crystal, space group, system, theory, remark, result
Cu2HfSe3, "C2/m, no. 12", point defect Cu(i), ML-r2SCAN with HSE06 band edges, further charges may be stable, (0/+) level relative to the valence band maximum 1.23 eV
ML h-BN contacted by In(001), -, -, ML-r2SCAN+rVV10 with HSE06 band edges, this method failed a lab check, n-type barrier height 2.61 eV
HfSi2O6, "C2/c, no. 15", (10-1)-oriented surface, ML-DFT-r2SCAN, -, ΔE_C* (r2SCAN) 4.75 eV
KRb4NaSb4Au6, Amm2, -, ML-r2SCAN+rVV10, -, CBM effective mass 0.33 m₀
RbLiTeO4, "I-4, no. 82", -, ML-DFT-r2SCAN, -, ΔH_f -1.54 eV/atom
69.1SnO2-26.2WO3-4.7In2O3 glass (mol%), -, -, ML-DFT-r2SCAN, a learned potential made the glass, ε(0) 14.2
Lu0.98Al0.02O0.644N0.571 glass, -, -, ML-DFT-r2SCAN, a learned potential made the glass, ε(0) 18.1
ZrV2O4, "Cmmm, no. 65", -, ML-r2SCAN+U, -, shear modulus G 74 GPa
Ge43Si10As4Te16S27 glass, -, -, an ML model of a learned potential, -, density ρ 3.97 g/cc
amorphous Zr0.8Tb0.2O1.9 on 4H-SiC, -, -, ML-r2SCAN with hybrid band edges, a learned potential made the glass; this method failed a lab check; 4f levels left out, conduction band step from 4H-SiC to Zr0.8Tb0.2O1.9 0.28 eV
Sr3Pd3Zn, "Cmcm, no. 63", -, ML-DFT-r2SCAN, -, plasma frequency 3.15 eV
Sc4Hf2C3S3, "C2/c, no. 15", -, ML-DFT-r2SCAN, -, bulk modulus B 147 GPa
CuScO2(10-10) covered by KN3(112), -, -, ML-r2SCAN+rVV10 with HSE06 band edges, -, valence band step from CuScO2 to KN3 -1.43 eV
51.5Al2O3-37.9SiO2-10.6HfO2 glass (mol%), -, -, ML-r2SCAN+rVV10, a learned potential made the glass, energy of formation ΔE_f -3.18 eV/atom
interface between Nb3Al and a-SiO2, -, -, ML-DFT-r2SCAN, a learned potential made the glass, rigid work of separation 1.45 J/m2
La2Ni3/AlGaN2(0001) stack, -, -, ML-DFT-r2SCAN, -, interfacial energy γ 0.30 J/m2
SrP3, "C2/m, no. 12", point defect S(P), ML-r2SCAN with HSE06 band edges, further charges may be stable, (0/+) level relative to the valence band maximum 0.58 eV
AlB15Se16, "Cm, no. 8", -, ML-r2SCAN+rVV10, -, CBM effective mass 0.55 m₀
Cd2As2O7, C2/m, -, ML-PBEsol+U, -, electronic contribution to the dielectric constant 3.72
Fm-3m Al(100) on Fm-3m CaO(100), -, -, ML-r2SCAN+rVV10, this method failed a lab check, separation work 0.82 J/m2
AuZn2Mn, "P2_1/m, no. 11", -, ML-r2SCAN+rVV10, -, estimated band gap E_g 0.00 eV
"Ba0.5Pb0.5ZrO3/NaNb0.75Sb0.25O3 interface, (001) orientation, at the in-plane lattice constant of AgTaO3", -, -, an ML model of a dielectric-dependent hybrid+SOC, this method failed a lab check, conduction band step from Ba0.5Pb0.5ZrO3 to NaNb0.75Sb0.25O3 -1.26 eV
82.4SrO-17.6Al2O3 glass (mol%), -, -, ML-r2SCAN+rVV10, a learned potential made the glass, energy of formation ΔE_f -3.16 eV/atom
Ba2Th3Ge4, "C2/m, no. 12", (100)-oriented surface, ML-DFT-r2SCAN, -, work function φ 2.42 eV
Zr2Rh6H, "Pmm2, no. 25", -, ML-DFT-r2SCAN, -, shear modulus G 105 GPa
"ScPt(110)/La2O2Te(101), lattice match 4", -, -, ML-r2SCAN+rVV10 with HSE06 band edges, this method failed a lab check, n-type barrier height 0.95 eV
yttrium oxynitrate, "Cmme, no. 67", -, ML-optB86b-vdW, -, ΔH_f -1.77 eV/atom
P4LuO7, "R-3m, no. 166", -, ML-DFT-r2SCAN, -, shear modulus G 14.9 GPa
Ni(VO3)2, "R-3, no. 148", -, ML-r2SCAN+U, -, CBM effective mass 6.1 m₀
InAlAs2 with an a-B2O3 overlayer, -, -, ML-r2SCAN with hybrid band edges, a learned potential made the glass; this method failed a lab check, conduction band step from InAlAs2 to B2O3 3.92 eV
Tl3UGe2Se6, "C2/m, no. 12", -, ML-r2SCAN+rVV10, -, bulk modulus B 39.5 GPa
Mg-terminated cubic perovskite-structured KMgF3(001) with a Cu3Au(111) overlayer, -, -, ML-r2SCAN+rVV10 with HSE06 band edges, -, n-type barrier height 4.85 eV